Estimates, from a fitted model

The room-temperature ML-estimated electrical resistivity in Hf$_{0.26}$Ta$_{0.74}$B is 15.8 μΩ cm.
The room-temperature ML-estimated electrical resistivity in HfZrTaVC$_{4}$ (Fm$\bar{3}$m, #225) is 169 μΩ cm.